Surrogate-model predictions

formula  symmetry  system  method  remark  result
Si-I  -  nearest-neighbour pair of a single Pt atom replacing Si and a single Fe interstitial  surrogate HSE06  shallow levels aren't counted  transition level above valence band (0/-1) 0.93 eV
monoclinic HfO2  P21/c  Nb_Hf-Be_i complex  ML-HSE06  shallow levels aren't counted  ε(+2/+1) referenced to the valence band edge 3.62 eV